crystal, space group, case, method, remark, result
PdSi18S35, "P3m1, No. 156", -, ML-DFT-HSE06, -, estimated VBM–CBM gap 1.47 eV
RbMgNiF6, Imma, "(031) surface, from the bulk band edges", ML-r2SCAN+U, -, E_vac − E_VBM 7.98 eV
body-centered cubic Na (100)/cubic ZnS (110) interface, -, -, ML-r2SCAN+rVV10 with HSE06 band edges, this method failed a lab check, n-type barrier height 0.94 eV
BeSrPdTiO6, F-43m, -, ML-r2SCAN+rVV10, -, G-modulus 121 GPa